| compound | symmetry | case | functional | remark | result |
|---|---|---|---|---|---|
| In4TiO8 | R3, rhombohedral | - | ML-HSE06 hybrid DFT | - | electronic permittivity 4.35 |
| RbMg4As3 | P4/mmm, tetragonal | (001) face | ML-r2SCAN meta-GGA | - | ionization energy 2.59 eV |
| monolayer h-BN on Ta2Se | - | - | ML-r2SCAN+rVV10 | - | unrelaxed work of separation 0.30 J/m² |
| Ti3Ga on a SiGe(110) substrate | - | - | ML-r2SCAN with HSE06 band edges | this method failed a lab check | electron barrier 0.52 eV |
| melt-quenched amorphous GeSeS (atomic ratio Ge:Se:S = 35:27:38) | - | - | ML-HSE06 hybrid DFT | a learned potential made the glass | estimated gap without tail states 2.53 eV |
| SnSe2 monolayer/ZrC(100) interface | - | - | ML-r2SCAN+rVV10 | - | unrelaxed work of separation 0.89 J/m² |
| VPt3 on a ZnO(10-10) substrate | - | - | ML-r2SCAN meta-GGA | - | interface energy 1.24 J/m² |
| Zr2Y2C3 | C2/m, monoclinic | - | ML-r2SCAN meta-GGA | - | phonon-limited resistivity at 300 K 38.8 μΩ cm |
| Ca3Cr2(SeO3)6 | R-3c, rhombohedral | - | ML-r2SCAN+U and HSE06 | - | static dielectric constant 7.7 |
| amorphous Si66Ti30Al4 oxide | - | - | ML-r2SCAN+rVV10 | a learned potential made the glass | formation energy -3.05 eV/atom |
| Al15V2Sn3Au12 | I4/mmm, tetragonal | - | ML-r2SCAN meta-GGA | - | formation energy -0.36 eV per atom |
| GaSb/In0.25Al0.75As0.5625Sb0.4375 on InP(001) | - | - | ML-HSE06 with spin–orbit coupling | this method failed a lab check | hole barrier from the first layer into the second 0.78 eV |
| TaNbMo | Fmm2, orthorhombic | - | ML-r2SCAN meta-GGA | - | mean linear thermal expansion at 300 K 6.3 ppm/K |
| VPd12Ga3 | P4/mmm | - | ML-r2SCAN meta-GGA | - | formation energy -0.42 eV per atom |
| LiCd4Ga2Co3Cu5 | Cmm2 | (111) surface | ML-r2SCAN meta-GGA | - | surface energy 1.17 J/m² |
| PdGa on a SiGe(001) substrate | - | - | ML-r2SCAN with HSE06 band edges | this method failed a lab check | electron barrier 0.78 eV |
| GaSiO3 | C2/c | - | ML-r2SCAN meta-GGA | - | electronic permittivity 3.28 |
| C13H9BrCl2O2 | P21, monoclinic | - | ML-r2SCAN+rVV10 | - | electron effective mass 6.9 electron masses |
| Ti3MoN6 | P2221, orthorhombic | - | ML-r2SCAN meta-GGA | - | estimated band gap 0.15 eV |
| AgAu4Cl5 | C2221 | - | ML-HSEsol | - | static dielectric constant 5.35 |
| Rb2Mn3Te4 | Ibam, orthorhombic | at 300 K | ML-r2SCAN+rVV10 | - | isotopically pure lattice thermal conductivity 0.88 W/(m K) |
| Ta2Cu4O9 | Cc, monoclinic | - | ML-HSE06, on the structure from r2SCAN+U | - | electronic permittivity 4.71 |
| Ba2CaLaSe4 | P2/m, monoclinic | - | ML-HSE06 hybrid DFT | - | estimated band gap 0.00 eV |
| melt-quenched amorphous Zr15.3La13.5Si6.8O64.4 | - | - | ML-r2SCAN with HSE06's shift | a learned potential made the glass; this method failed a lab check | estimated Tauc gap 5.41 eV |
| melt-quenched amorphous Ti14.8Hf13.7Bi5.8O65.7 | - | - | ML-r2SCAN with HSE06's shift | a learned potential made the glass; this method failed a lab check | estimated Tauc gap 3.96 eV |
| junction between Al0.1875Ga0.8125As0.0625P0.9375 and GaAs0.25P0.75, pseudomorphic on Si0.25Ge0.75(001) | - | - | ML-HSE06 with spin–orbit coupling | this method failed a lab check | hole barrier from the first layer into the second -0.17 eV |
| Zr in Au at 600 K | - | - | ML-r2SCAN meta-GGA | - | free energy of segregation to grain boundaries -0.20 eV |
| Al2Ga4Fe3O12 | R3 | - | ML-r2SCAN+U | - | hole mass 22.0 m_e |
| GeS2 | P21/c, monoclinic | Sb replacing Ge | ML-HSE06 hybrid DFT | further charges may be stable | transition level above valence band (0/-1) 2.15 eV |
| MnSc2Se3 | Immm | - | ML-r2SCAN meta-GGA | - | shear modulus 40.4 GPa |
| Ta4Nb3GeC6 | Cmmm, orthorhombic | - | ML-r2SCAN meta-GGA | - | phonon-limited resistivity at 300 K 47 μΩ cm |
| La7Nb7O30 | R-3, rhombohedral | (3-1-21) face | ML-r2SCAN+U | - | ionization energy 6.35 eV |